According to ML-r2SCAN, Ru6SnFe2Al3 (Pmmm, orthorhombic) has a ρλ product along the least favorable axis of 26.5 ×10⁻¹⁶ Ω m². According to ML-r2SCAN, ZrHfIn2O (Pm, monoclinic) has a ρλ product along the least favorable axis of 42.8 ×10⁻¹⁶ Ω m². At the ML-r2SCAN+rVV10 level, YLa2Ca3Te6 (C2/m, monoclinic) shows a ρλ product along the least favorable axis of 31.5 ×10⁻¹⁶ Ω m². At the ML-r2SCAN level, YAu4La2Si3 (P-4m2, tetragonal) shows a ρλ product along the least favorable axis of 36.9 ×10⁻¹⁶ Ω m². According to ML-r2SCAN, TeRhCu (P4/nmm, tetragonal) has a ρλ product along the least favorable axis of 22.4 ×10⁻¹⁶ Ω m². According to ML-r2SCAN+rVV10, UKTe2 (R-3m, rhombohedral) has a ρλ product along the least favorable axis of 643 ×10⁻¹⁶ Ω m². At the ML-r2SCAN+rVV10 level, Ba2CuSi (R3m) shows a ρλ product along the least favorable axis of 83 ×10⁻¹⁶ Ω m². According to ML-r2SCAN, Ti2Rh9Zn (P4/mmm) has a ρλ product along the least favorable axis of 11.2 ×10⁻¹⁶ Ω m². At the ML-r2SCAN level, YRbP (P63mc) shows a ρλ product along the least favorable axis of 153 ×10⁻¹⁶ Ω m². At the ML-r2SCAN level, Zr2VTe4 (C2/m) shows a ρλ product along the least favorable axis of 83 ×10⁻¹⁶ Ω m². At the ML-r2SCAN level, RuHoGe (Pnma, orthorhombic) shows a ρλ product along the least favorable axis of 27.9 ×10⁻¹⁶ Ω m². At the ML-r2SCAN+rVV10 level, Ag5PTe2Se4 (Amm2, orthorhombic) shows a ρλ product along the least favorable axis of 397 ×10⁻¹⁶ Ω m². At the ML-r2SCAN level, Re12Ta3Hf4Sr6As (Cm, monoclinic) shows a ρλ product along the least favorable axis of 109 ×10⁻¹⁶ Ω m². According to ML-r2SCAN+rVV10, Pt4Bi3CaBa4 (R-3, rhombohedral) has a ρλ product along the least favorable axis of 163 ×10⁻¹⁶ Ω m². According to ML-r2SCAN, Y2Ir5Si4 (Fmmm) has a ρλ product along the least favorable axis of 36.1 ×10⁻¹⁶ Ω m². At the ML-r2SCAN level, Pd3Te2Se2 (C2/m) shows a ρλ product along the least favorable axis of 26.7 ×10⁻¹⁶ Ω m².